| crystal | symmetry | case | method | remark | result |
|---|---|---|---|---|---|
| Nb6Mo2Ga | P-3m1 | - | ML-r2SCAN meta-GGA | - | DOS at the Fermi level (SOC included) 0.7 per eV per atom |
| BaCdGeS4 | Fdd2 | - | ML-r2SCAN+rVV10 | - | density-of-states mass of conduction electrons 0.8 m_0 |
| O₈SrTiV₂ | C2/m | - | ML-r2SCAN meta-GGA | - | energy separation ΔE to the next valence band 0.15 eV |
| Te₃Y₄Zn | Cmmm | - | ML-r2SCAN+rVV10 | - | volume-normalised absorption cross-section of a small spherical particle in water over 400–700 nm 19 μm²/μm³ |
| Mn₂NiPtSn | P4/mmm | - | ML-r2SCAN meta-GGA | - | imaginary dielectric function ε_2 (interband only) at 0.75 eV 39 |
| Ge₂LaPd₄Y | P6̄m2 | - | ML-r2SCAN meta-GGA | - | reflectivity at 450 nm 36 % |
| Te | P3₁21 | N on a lattice site | ML-r2SCAN+rVV10 with HSE06 band edges | further charges may be stable | E_CBM - E(0/1-) 0.6 eV |
| TaIr2 | Fd-3m | - | ML-r2SCAN meta-GGA | - | universal elastic anisotropy index 0.24 |